Surrogate-model predictions

crystal; space group; system; method; remark; thermodynamic -3/-4 level above the valence band [eV]
monoclinic HfO2; P21/c; Ag substituting for Hf paired with the Hf vacancy; ML-predicted HSE06; shallow levels aren't counted; 2.53